Output of a DFT surrogate for known or invented materials (not simulated directly):

With ML-r2SCAN on a learned potential's paths, we obtain for Ba vacancy (V_Ba) diffusion in Ba2Sn3O8 [R-3m, No. 166] (ion charge: 2, path: the easiest) an activation barrier for hopping of 1.2 eV. With ML-r2SCAN+rVV10 on a learned potential's paths, we obtain for Ba interstitial migration in Ba3SnO [Pnma, No. 62] (ion charge: 2, path: the easiest) an activation barrier for hopping of 0.1 eV. Calculations on In interstitial migration in BaIn3 [P6_3/mmc, No. 194] (path: the easiest) with ML-r2SCAN on a learned potential's paths yield an activation barrier for hopping of 0.1 eV. With ML-r2SCAN+rVV10 on a learned potential's paths, we obtain for Ga interstitial migration in InGaAs2 [R3m, No. 160] (ion charge: 3, path: the easiest) an activation barrier for hopping of 0.9 eV. With ML-r2SCAN+rVV10 on a learned potential's paths, we obtain for Rh interstitial migration in GaSn3Rh4 [Pm-3m, No. 221] (path: the easiest) an activation barrier for hopping of 0.6 eV. With ML-r2SCAN on a learned potential's paths, we obtain for Pd migration by the vacancy mechanism in YPd2Si [P6222] (path: the easiest) an activation barrier for hopping of 1.3 eV. Calculations on O vacancy (V_O) diffusion in ZnAl2O4 [Fd-3m, No. 227] (ion charge: -2, path: the easiest) with ML-r2SCAN on a learned potential's paths yield an activation barrier for hopping of 1.4 eV. Calculations on Cl interstitial migration in Tb5O4(SO3)2Cl3 [C2/m, No. 12] (ion charge: -1, path: the easiest) with ML-r2SCAN on a learned potential's paths yield an activation barrier for hopping of 0.6 eV. With ML-r2SCAN on a learned potential's paths, we obtain for Y migration by the vacancy mechanism in YInO3 [Pnma] (charge: 3, path: the easiest) an activation barrier for hopping of 2.8 eV. With ML-r2SCAN on a learned potential's paths, we obtain for Be migration by the interstitial mechanism in BeWN2 [P63mc] (path: the easiest) an activation barrier for hopping of 0.7 eV. Calculations on Zn interstitial migration in Zn3In [Cmcm, No. 63] (path: the easiest) with ML-r2SCAN on a learned potential's paths yield an activation barrier for hopping of 0.0 eV. With ML-HSE06 on a learned potential's paths, we obtain for Co vacancy (V_Co) diffusion in ZnCo2O3(O2) [C2/m, No. 12] (ion charge: 2, path: the easiest) an activation barrier for hopping of 1.6 eV. Calculations on Ag migration by the interstitial mechanism in AgLiSe2 [I-42d] (charge: 1, path: the easiest) with ML-HSE06 on a learned potential's paths yield an activation barrier for hopping of 0.1 eV. Calculations on Sb interstitial migration in SbB4 [Pnma, No. 62] (path: the easiest) with ML-r2SCAN on a learned potential's paths yield an activation barrier for hopping of 0.8 eV. With ML-r2SCAN+rVV10 on a learned potential's paths, we obtain for Ge vacancy (V_Ge) diffusion in GeSiP2 [R3m, No. 160] (ion charge: 3, path: the easiest) an activation barrier for hopping of 1.1 eV. Calculations on Cd migration by the vacancy mechanism in Cd2Sn2As3P [C2] (charge: 3, path: the easiest) with ML-HSE06 on a learned potential's paths yield an activation barrier for hopping of 1.1 eV. Calculations on Tl migration by the vacancy mechanism in Tl2TeO3 [P21/c] (charge: 1, path: the easiest) with ML-HSE06 on a learned potential's paths yield an activation barrier for hopping of 0.5 eV. With ML-r2SCAN on a learned potential's paths, we obtain for O migration by the vacancy mechanism in Y8P3OSe4 [R-3m] (path: the easiest) an activation barrier for hopping of 2.8 eV. Calculations on Li vacancy (V_Li) diffusion in Li3Mg4Ni [P4/mmm, No. 123] (path: the easiest) with ML-r2SCAN on a learned potential's paths yield an activation barrier for hopping of 0.3 eV. With ML-r2SCAN+rVV10 on a learned potential's paths, we obtain for Se interstitial migration in Y8As3PSe3 [R-3m, No. 166] (path: the easiest) an activation barrier for hopping of 1.4 eV. Calculations on Au interstitial migration in Au [P6_3/mmc, No. 194] (path: the easiest) with ML-r2SCAN on a learned potential's paths yield an activation barrier for hopping of 0.2 eV. With ML-HSE06 on a learned potential's paths, we obtain for S vacancy (V_S) diffusion in SnS [Pnma, No. 62] (ion charge: -2, path: the easiest) an activation barrier for hopping of 0.6 eV. With ML-r2SCAN+rVV10 on a learned potential's paths, we obtain for Se interstitial migration in Ta3Se2 [Aem2, No. 39] (ion charge: -2, path: the easiest) an activation barrier for hopping of 1.6 eV. Calculations on Cr interstitial migration in CeTaCr [Imma, No. 74] (path: the easiest) with ML-r2SCAN on a learned potential's paths yield an activation barrier for hopping of 0.4 eV.